# Approximate values from a learned model for known or invented materials (not simulated directly)

At the ML-DFT (r2SCAN) level, YBe4O(BO3)3 (space group Cm) shows a slope of E<sub>g</sub> versus pressure of 33 meV/GPa.